Machine-learning estimates for real and hypothetical materials (not simulated directly)

[ML-r²SCAN] CsPt4Ge3 (P4_2/mbc): resistivity × MFP, worst axis = 108 ×10⁻¹⁶ Ω m²
[ML-r²SCAN] Ni7GaAs2Te2 (I4/mmm): resistivity × MFP, worst axis = 110 ×10⁻¹⁶ Ω m²
[ML-r²SCAN] Ti4SnB16W3 (P3m1): resistivity × MFP, worst axis = 31.6 ×10⁻¹⁶ Ω m²
[ML-r²SCAN] La3Zr2Po (Fddd): resistivity × MFP, worst axis = 39.3 ×10⁻¹⁶ Ω m²
[ML-r²SCAN] MgHf3C (Cmcm): resistivity × MFP, worst axis = 38.6 ×10⁻¹⁶ Ω m²
[ML-r²SCAN] Zr3AuFe4 (P4/mmm): resistivity × MFP, worst axis = 24.2 ×10⁻¹⁶ Ω m²
[ML-r2SCAN+rVV10] As3Ce2VSe6 (C2/m): resistivity × MFP, worst axis = 227 ×10⁻¹⁶ Ω m²
[ML-r²SCAN] VCu15Al4 (P4/mmm): resistivity × MFP, worst axis = 24.6 ×10⁻¹⁶ Ω m²
[ML-r²SCAN] Y2ScAu (P4/mmm): resistivity × MFP, worst axis = 31.4 ×10⁻¹⁶ Ω m²
[ML-r2SCAN+rVV10] Sr3Ca3Mg3AlRh2 (R3m): resistivity × MFP, worst axis = 26.4 ×10⁻¹⁶ Ω m²
[ML-r²SCAN] HfOsSi (P-62m): resistivity × MFP, worst axis = 58 ×10⁻¹⁶ Ω m²
[ML-r²SCAN] Sc2Ni4RhSi3 (P-3m1): resistivity × MFP, worst axis = 22.0 ×10⁻¹⁶ Ω m²
[ML-r²SCAN] Zr2NiBi (P2_1/m): resistivity × MFP, worst axis = 40.0 ×10⁻¹⁶ Ω m²
[ML-r²SCAN] LaPa3Zn12Si8 (Pm): resistivity × MFP, worst axis = 65 ×10⁻¹⁶ Ω m²
[ML-r²SCAN] TiCu2As2 (P-3m1): resistivity × MFP, worst axis = 47.8 ×10⁻¹⁶ Ω m²
[ML-r²SCAN] ZrPdAs (Pmmn): resistivity × MFP, worst axis = 45.9 ×10⁻¹⁶ Ω m²
[ML-r2SCAN+rVV10] Sc6BiSe3S2 (C2/m): resistivity × MFP, worst axis = 42.4 ×10⁻¹⁶ Ω m²
[ML-r²SCAN] Ti3TaFe (C2/m): resistivity × MFP, worst axis = 23.3 ×10⁻¹⁶ Ω m²
[ML-r²SCAN] Sr4Cu8Si3Sn3P2 (P63/mmc): resistivity × MFP, worst axis = 78 ×10⁻¹⁶ Ω m²
[ML-r²SCAN] Ta4SiAs (P4/mcc): resistivity × MFP, worst axis = 17.4 ×10⁻¹⁶ Ω m²
[ML-r²SCAN] V2Pt4Au (Pmm2): resistivity × MFP, worst axis = 39.3 ×10⁻¹⁶ Ω m²
[ML-r²SCAN] Ca2Pt3ZnSi4 (P-4m2): resistivity × MFP, worst axis = 24.2 ×10⁻¹⁶ Ω m²
[ML-r²SCAN] Ga12Cr (R-3m): resistivity × MFP, worst axis = 19.8 ×10⁻¹⁶ Ω m²
[ML-r²SCAN] Mn4AlCd2Ni9 (Fmmm): resistivity × MFP, worst axis = 18.0 ×10⁻¹⁶ Ω m²
[ML-r²SCAN] CuTi5S10 (P-1): resistivity × MFP, worst axis = 81 ×10⁻¹⁶ Ω m²
[ML-r²SCAN] RhAl4Si (I4_1/amd): resistivity × MFP, worst axis = 16.3 ×10⁻¹⁶ Ω m²
[ML-r²SCAN] Ni9GaAs2 (P4/mmm): resistivity × MFP, worst axis = 35.6 ×10⁻¹⁶ Ω m²
[ML-r²SCAN] La4Nb2In3N3 (C2/c): resistivity × MFP, worst axis = 73 ×10⁻¹⁶ Ω m²
[ML-r²SCAN] Nb3Pd (Cm): resistivity × MFP, worst axis = 13.1 ×10⁻¹⁶ Ω m²
[ML-r²SCAN] NiZrSe5 (P2_1/m): resistivity × MFP, worst axis = 252 ×10⁻¹⁶ Ω m²
[ML-r²SCAN] VZn5 (R-3c): resistivity × MFP, worst axis = 27.1 ×10⁻¹⁶ Ω m²
[ML-r²SCAN] Ge2MnPd (P2_1/c): resistivity × MFP, worst axis = 29.9 ×10⁻¹⁶ Ω m²